Every entry in this file is a machine-learned estimate of what the listed functional would return, not a calculated or measured result. Some random noise has been added.

The entry for an overlayer of Pb(001) on Sn-ended 211 MAX-type Zr2SnC(0001) with 9.5 Mg atoms per square nanometre at the buried interface (remark: this method has passed no lab check, and failed one on pairs that react) records the ML-estimated r2SCAN+rVV10 interfacial work of separation as 1.25 J/m2.
Property: impurity-modified work of separation; system: NiAl(110) on YB2(10-11) (aluminium diboride structure) with 6.3 atoms/nm² of Al where the two meet (remark: not checked against measurements); ML-estimated r2SCAN value: 2.1 J/m².
The ML-estimated HSE06 binding energy (cost of moving the two defects far apart, all species neutral) for the 1NN complex of the Re-on-Si substitution with one N atom in an interstitial position in SiGe, ordered as zinc blende (the real alloy is random) is 1.9 eV.
Within ML-estimated HSE06, the total association energy (energy released when the vacancy and all dopants come together, all species neutral) for a monovacancy with two Be and two Zn substituted in its first shell in Ge comes to about 2.99 eV.
What does ML-estimated HSE06 give for the pairing energy (isolated neutral defects minus neutral pair, positive if bound) of substitutional Au on the W site directly beside one Mn atom in place of a host W atom in monolayer WSe2? 0.68 eV.
The table lists the ML-estimated r2SCAN work of separation (relaxed separated slabs minus the joined interface, per unit area, with the impurity on its preferred side) for the Cu(111)/cuprite-type Cu2O(111) stack with B impurities at 1.2e15 cm⁻² between the layers (remark: not checked against measurements) as 1.9 J/m2.
The ML-estimated r2SCAN result for the dopant segregation energy (best interface site relative to the semiconductor interior, negative if the interface is preferred) of substitutional Ga on the Si site where BaSi6 (relaxed from COD 8103027) meets Si(001) (remark: an idealized interface) is -0.8 eV.
For the Ni(001)/B-type pentoxide-type Nb2O5(110) interface after the addition of F at an areal density of 13.6 nm^-2 (remark: this method failed a lab check: a work of adhesion's change between two substrates), the work of separation (relaxed, with the impurity staying on whichever surface gives the lower energy) expected from ML-estimated r2SCAN+rVV10 is about 0.7 J/m².
Turning to an interface holding 10.4 atoms of N per square nanometre between TiN(001) and VB(101) (CrB structure) (remark: this method has passed no lab check, and failed one on pairs that react), the ML-estimated r2SCAN+rVV10 relaxed separation work (lower of the values for leaving the impurity on the film or on the substrate) amounts to 1.9 J/m².
ML-estimated HSE06 puts the total cluster binding energy for a cluster of two Sn and one Zn substituted next to a vacancy in Ge (remark: all defects neutral) at 2.6 eV.
We consider a layer of Sb(0001) on a substrate of RuB2(110) (ruthenium diboride structure) with an amount of C equivalent to 1.25 ML sandwiched between them (remark: this method has passed no lab check, and failed one on pairs that react), for which the ML-estimated r2SCAN+rVV10 relaxed interfacial work of separation is 0.9 J/m².
This section concerns the Au(001)/rutile-type IrO2(110) stack with S impurities at 8.8e14 cm⁻² between the layers (remark: not checked against measurements), whose relaxed work of separation (cost per unit area of detaching the film, with the impurity on the more favourable face) in ML-estimated r2SCAN is 0.4 J/m2.
Q: What is the ML-estimated HSE06 pairing energy (isolated neutral defects minus neutral pair, positive if bound) for the Ti-on-Ga substitution and substitutional B on the Ga site side by side in GaP (F-43m)? A: 0.5 eV.
With ML-estimated r2SCAN+rVV10, the work of separation (relaxed separated slabs minus the joined interface, per unit area, with the impurity on its preferred side) for the V(110)/LaAlO3(11-20) (rhombohedral perovskite structure) junction incorporating a sheet density of 3.7e14 F atoms per cm² (remark: this method failed a lab check: a work of adhesion's change between two substrates) is about 2.2 J/m2.
Property: dopant segregation energy; system: N on a host lattice site at the interface of Si(111) with an overlayer of Li (remark: an idealized interface); ML-estimated r2SCAN value: -2.9 eV.
The short answer is that the ML-estimated HSE06 incremental binding energy (separate cluster and interstitial minus the combined complex, all neutral) for an interstitial Nb atom held at the vacancy-centred Zn4V cluster in Si is about 1.9 eV.
The ML-estimated r2SCAN prediction for the separation energy per unit area (after relaxation, impurity kept on the side that minimizes the energy) of the interface between Sn(100) and LaOBr(001) (matlockite structure) containing Cl at 2.9 atoms per nm² (remark: not checked against measurements) is 0.21 J/m².
The ML-estimated r2SCAN functional places the best-site segregation energy for one C atom in an interstitial position sitting between the Hf2Si (CuAl2 type) film and the Ge(001) surface (remark: an idealized interface) at -4.76 eV.
